Machine-learning estimates, not calculations

ML-predicted HSE06 gives a substitutional As impurity at the Sc site paired with Ni in an interstitial position in C-type Sc₂O₃ a pairing energy (> 0 is attractive) for (As_Sc-Niᵢ)¹⁺ formed from As_Sc⁰ + Niᵢ¹⁺ of 0.91 eV.

ML-HSE06 predicts that a substitutional Be atom paired with a substitutional Te atom in C (Fd-3m, cubic) has a pairing energy (> 0 is attractive) for EF at midgap of 5.2 eV.

ML-predicted HSE06 predicts that Tiᵢ diffusion in zinc-blende CdTe (triply positive) has a migration barrier of 1.23 eV.

ML-predicted HSE06 gives Lu on Hf's site next to Sn on Hf's site in monoclinic HfO2 (P21/c) a pairing energy (> 0 is attractive) for (Lu_Hf-Sn_Hf)⁰ formed from Lu_Hf⁰ + Sn_Hf⁰ of 0.15 eV.

ML-HSE06 gives a substitutional Y impurity at the Sr site paired with a Ti vacancy in tetragonal SrTiO₃ (I4/mcm, tetragonal) (remark: shallow levels aren't counted) a transition level ε(3−/1+) measured from the VBM of 1.21 eV.

ML-estimated HSE06 predicts that C on Al's site next to Li on Al's site in alpha-Al2O3 (R-3c) has a pairing energy (> 0 is attractive) for (C_Al-Li_Al)²⁻ formed from C_Al⁰ + Li_Al²⁻ of 0.59 eV.

ML-estimated HSE06 gives a substitutional As impurity at the O site paired with a substitutional S impurity at the O site in quartz-type GeO₂ a pairing energy (> 0 is attractive) for neutral defects of 0.76 eV.

ML-estimated HSE06 predicts that a substitutional N impurity at the O site paired with Ni in an interstitial position in beta-Ga₂O₃ has a pairing energy (> 0 is attractive) for (N_O-Niᵢ)¹⁺ formed from N_O⁰ + Niᵢ¹⁺ of 1.36 eV.

estimated HSE06 gives a substitutional Ca impurity at the Ce site paired with a substitutional Se impurity at the O site in cubic CeO₂ a pairing energy (> 0 is attractive) for (Ca_Ce-Se_O)²⁺ formed from Ca_Ce⁰ + Se_O²⁺ of 2.19 eV.

estimated HSE06 predicts that a substitutional Sc impurity at the Zn site paired with N in an interstitial position in zinc-blende ZnSe (F-43m, cubic) has a pairing energy (> 0 is attractive) for (Sc_Zn-Nᵢ)²⁺ formed from Sc_Zn¹⁺ + Nᵢ¹⁺ of -0.12 eV.

ML-predicted HSE06 gives a substitutional O atom paired with a substitutional P atom in diamond cubic Si a pairing energy (> 0 is attractive) for (O_Si-P_Si)¹⁻ formed from O_Si¹⁻ + P_Si¹⁺ + e⁻ of 1.75 eV.

ML-HSE06 gives Ge on La's site next to P on O's site in hexagonal La2O3 (P-3m1) a pairing energy (> 0 is attractive) for neutral defects of 3.23 eV.

estimated HSE06 predicts that a substitutional F impurity at the Sb site paired with Fe in an interstitial position in zinc-blende GaSb (F-43m, cubic) has a pairing energy (> 0 is attractive) for (F_Sb-Feᵢ)²⁺ formed from F_Sb²⁺ + Feᵢ⁰ of 0.37 eV.

estimated HSE06 predicts that K on La's site next to Zn on Al's site in rhombohedral LaAlO3 (R-3c) has a pairing energy (> 0 is attractive) for (K_La-Zn_Al)¹⁻ formed from K_La¹⁻ + Zn_Al⁰ of 0.48 eV.

ML-HSE06 predicts that Re on Mo's site next to interstitial Ni in 2H-MoS2 (P63/mmc) has a pairing energy (> 0 is attractive) for neutral defects of 0.09 eV.

ML-predicted HSE06 gives Zn on Si's site next to interstitial O in HfSiO4 (I41/amd) a pairing energy (> 0 is attractive) for EF at midgap of -0.53 eV.